Machine-learning estimates, not calculations

4H-SiC, Ga_Si-N_i complex by ML-predicted HSE06 (remark: shallow levels aren't counted) => -1/-2 ionization level above the VBM 2.67 eV